# Learned estimates of DFT results for possibly hypothetical materials (not simulated directly)

Mg2FeTeMo6 (R3, No. 146) | ML-r2SCAN+U | vibrational free energy F_vib at T = 200 K 17.9 meV per atom
VGa3As4Se4 (R-3m) | ML-r2SCAN+rVV10 | vibrational free energy F_vib at T = 200 K 6.1 meV per atom